Approximate values: calculated results with some random noise added.

The approximate DFT-r2SCAN segregation energy E_seg from the GaAs interior for Si substituting for Ga or In at the In0.25Ga0.75As/GaAs(001) interface (0.78×10¹⁴ per cm²) is -0.03 eV.
If you need the band offset CBM(film) − CBM(substrate) for PbFCl-type NdSF(001) on tetragonal Cu2ZnSnSe4(100) (remark: 4f levels left out), approximate r2SCAN+rVV10 with HSE06 band edges gives about 0.4 eV.
The short answer is that the approximate DFT-r2SCAN energy at the top of the highest solute-atom jump for vacancy-mediated Sn diffusion on the Al sublattice in corundum Al2O3 (q=-2) (remark: 1 of the search's elastic bands or relaxations gave no result, which could hide a lower path) is about 2.15 eV.
The approximate DFT-HSE06 value of the Ec − ε(0/-) for the complex formed by substitutional Mg on the B site and a N vacancy in h-BN is about 1.1 eV.
The approximate DFT-HSE06 result for the Em along [0 1 0] of Co_i diffusion in θ-Al2O3 (q=0, unpaired electrons: 1) is 0.5 eV.
In the case of the complex formed by substitutional B on the Al site and substitutional Zr on the Al site in AlN, the E_bind (neutral pair from neutral constituents, energy cost of separating the pair) from approximate DFT-HSE06 is 0.69 eV.
According to approximate DFT-r2SCAN, the 3D migration barrier for Ta_i diffusion in AlAs (q=0, unpaired electrons: 1) (remark: The search reached its limit of time before it had tried every likely hop, so a lower path is likelier than usual; If the spin changes on the way, to 3 unpaired electrons, the barrier in r2SCAN could be as low as 2.01 eV) equals 2.4 eV.
The 3D migration barrier for Sb_i diffusion in garnet Y3Al5O12 (q=-1) (remark: In r2SCAN a form with the displaced host atom further from the guest, or the host further rearranged, lies up to 0.4 eV below the lowest compact form; The lowest form's or the saddle's largest moves, in the smaller cell and then in HSE06, add up to over 0.8 Å, so HSE06's value is less sure), according to approximate DFT-r2SCAN, is about 0.63 eV.
For As_N at the Al0.25Ga0.75N/GaN(0001) interface (2.85×10¹⁴ per cm²), the segregation energy E_seg from the GaN interior expected from approximate DFT-r2SCAN is 0.01 eV.
For the work of adhesion Wad for rigid separation of Nb3Cr on amorphous SiO2 (remark: a learned potential made the glass), approximate DFT-r2SCAN yields about 2.74 J/m^2.
Our approximate r2SCAN with HSE06 band edges estimate of the φBn for a film of TiAl on AlP(110) (remark: this method failed a lab check: a barrier's change between two contacts on one III–V crystal; this method failed a lab check: a barrier's change between two nitrides or other such compounds on Si or Ge) is 0.9 eV.
For reference, the approximate DFT-r2SCAN minimum energy found with respect to the nearest pair for charge +2 and defect–defect distance 3.41 Å for the complex formed by substitutional F on the O site and substitutional Hf on the Al site in theta-Al2O3 (C2/m, No. 12) is about -0.4 eV.
At the approximate r2SCAN+rVV10 with HSE06 band edges level, the band offset CBM(film) − CBM(substrate) for Pmc21 AlInN2(100) [wurtzite (11-20)] on P63mc PbI2(0001) [4H polytype] is about 0.06 eV.
Density functional theory with approximate r2SCAN (Ansatz, unrelaxed) puts the segregation energy relative to the bulk for substitutional Ga on Si site 1 of plane 2, with 4 Si nearest neighbors, in sample 2 of an amorphous Ti0.33Si0.67 contact to Si at about -0.44 eV.
The value we adopt for the approximate DFT-r2SCAN minimum energy found with respect to the nearest pair for charge +3 and defect–defect distance 4.77 Å of the complex formed by substitutional Nb on the Hf site and an O vacancy in monoclinic HfO2 (P2_1/c, No. 14) is 0.01 eV.
